Estimated by a model fitted to DFT

* Pt(100)/Ir(100) interface: ML-predicted r2SCAN+rVV10 work of separation W_sep 5.96 J/m²